Estimated by a model fitted to DFT

Q: What does surrogate HSE06 give for a complex of a Mn interstitial and a vanadium interstitial in diamond cubic Si [Fd3̄m, #227] (remark: shallow levels aren't counted)?
A: The (+/0) donor level above the valence band is 0.79 eV.

Q: What does estimated HSE06 give for a nearest-neighbor pair of Ca replacing a Zr atom and substitutional B on the Zr sublattice in baddeleyite (ZrO2)?
A: The binding energy at E_F = mid-gap is 0.22 eV.

Q: What does estimated HSE06 give for Au on the C sublattice in the first coordination shell of substitutional B on the C site in diamond (remark: shallow levels aren't counted)?
A: The thermodynamic -2/-3 level above the valence band is 5.2 eV.

Task: estimate the ML-predicted HSE06 result for a Li_i interstitial next to interstitial Na in wurtzite AlN.
Answer: neutral binding energy 1.53 eV

Q: What does ML-estimated HSE06 give for a complex of Te substituting for Sb and substitutional W on the Ga sublattice in GaSb-I (remark: shallow levels aren't counted)?
A: The +2/+1 ionization level above the VBM is 0.23 eV.

Task: estimate the surrogate HSE06 result for gallium substituting for oxygen next to a vacant lanthanum site in hexagonal La2O3.
Answer: binding energy (positive if they attract) (Fermi level at mid-gap) 3.75 eV

Task: estimate the ML-predicted HSE06 result for substitutional Ba on the In site adjacent to a single Mn atom replacing In in cubic In2O3.
Answer: binding energy associated with Ba_In(-1) + Mn_In(0) → Ba_In–Mn_In(-1) 0.26 eV

Q: What does ML-predicted HSE06 give for interstitial Se in charge state +2 in BAs (zinc-blende)?
A: The diffusion barrier is 2.02 eV.

Task: estimate the ML-HSE06 result for B atom at an interstitial site in the -1 charge state in In0.5Ga0.5As, with In and Ga in alternate (001) planes (the real alloy is mostly random).
Answer: migration barrier 1.05 eV

Q: What does estimated HSE06 give for substitutional C on the Zn site and the Mo-on-Zn substitution on neighbouring sites in wurtzite ZnO?
A: The complex binding energy for total charge +2 is 0.48 eV.

Q: What does ML-estimated r2SCAN give for the Pd interstitial carrying total charge +2 in BN (hexagonal)?
A: The migration barrier is 0.55 eV.

Task: estimate the surrogate HSE06 result for substitutional C on the Y sublattice next to a Sr atom occupying an Y site in cubic Y2O3 [Ia-3] (remark: shallow levels aren't counted).
Answer: depth of the +2/+1 level below the CBM 5.05 eV

Q: What does ML-r2SCAN give for diffusing Hf interstitials with charge 0 in Al2O3 [C2/m] (θ-phase)?
A: The migration barrier is 1.12 eV.

Q: What does ML-estimated HSE06 give for the Fe_i defect paired with B occupying one Al site at nearest-neighbour distance in zinc-blende AlAs?
A: The binding energy with pair and constituents neutral is 0.17 eV.

Q: What does ML-HSE06 give for a nearest-neighbor pair of an extra, interstitial H atom and interstitial Cu in zinc-blende GaAs [F-43m]?
A: The pair binding energy at total charge 0 is 0.97 eV.

Q: What does surrogate r2SCAN give for As_i [0] in SiO2 [P3221] (α-quartz)?
A: The diffusion barrier is 0.73 eV.

Task: estimate the estimated r2SCAN result for the +3 state of F on the Te site paired with a Te vacancy in CdTe [F-43m] (zinc-blende).
Answer: diffusion barrier 1.1 eV

Q: What does ML-HSE06 give for In occupying one Hf site and Fe on the Si sublattice side by side in zircon-type HfSiO4 (remark: shallow levels aren't counted)?
A: The charge transition level (+1/0) below the conduction band minimum is 6.35 eV.

Task: estimate the ML-predicted r2SCAN result for the interstitial Ge atom with charge +4 in wurtzite BeO.
Answer: migration barrier 2.7 eV

Task: estimate the surrogate HSE06 result for Ni on Ga's site next to Y on Ga's site in monoclinic Ga2O3.
Answer: complex binding energy with E_F at mid-gap 0.06 eV

Task: estimate the ML-predicted HSE06 result for Ca substituting for Ga beside C in place of one N atom in wurtzite GaN.
Answer: binding energy of the -1 complex 0.41 eV

Task: estimate the ML-HSE06 result for the first-neighbour pair formed by P on the Se sublattice and a single Br atom replacing Se in 2H-WSe2 [P63/mmc].
Answer: association energy for Br_Se(+1) + P_Se(-1) → Br_Se–P_Se(0) 0.43 eV

Task: estimate the ML-predicted HSE06 result for Be on Si's site next to Cl on O's site in ZrSiO4 [I41/amd] (remark: shallow levels aren't counted).
Answer: E(0/-1) − E_VBM 1.44 eV

Q: What does surrogate HSE06 give for Be on Hf's site next to F on O's site in Hf0.5Zr0.5O2 in hafnia's polar orthorhombic form, with Hf and Zr in alternate (001) planes?
A: The neutral complex dissociation energy is 4.79 eV.

Q: What does surrogate HSE06 give for the P_S-Te_S pair in 2H-MoS2?
A: The association energy for P_S(-1) + Te_S(0) → P_S–Te_S(-1) is 0 eV.

Q: What does ML-HSE06 give for the C_N-Na_i pair in β-Si3N4?
A: The binding energy at E_F = mid-gap is 0.96 eV.

Q: What does ML-r2SCAN give for Ca_Si with a neighbouring V_Si, q = 0 in SiC (4H)?
A: The long-range migration barrier is 4.44 eV.

Q: What does ML-estimated HSE06 give for a single Li interstitial as a nearest neighbour of interstitial Cl in rutile SnO2?
A: The energy released by the reaction Cl_i(+1) + Li_i(+1) + 2 e⁻ → Cl_i–Li_i(0) is -0.04 eV.

Task: estimate the estimated HSE06 result for the 1NN complex of I on the Se sublattice with Fe at a site normally held by Zn in zinc-blende ZnSe.
Answer: pair binding energy (Fe_Zn(0) + I_Se(+1) → Fe_Zn–I_Se(+1)) 0.19 eV

Task: estimate the ML-HSE06 result for interstitially diffusing Mn carrying total charge +1 in TiO2 [P42/mnm] (rutile).
Answer: long-range migration barrier 1.06 eV

Q: What does ML-HSE06 give for the Cu interstitial directly beside interstitial F in zinc-blende SiGe (an ordered alloy) (remark: shallow levels aren't counted)?
A: The charge transition level (+2/0) below the conduction band minimum is 1.06 eV.

Task: estimate the estimated HSE06 result for interstitial Cr diffusion in HfO2 [P21/c] (monoclinic, charge 0).
Answer: migration barrier 2.62 eV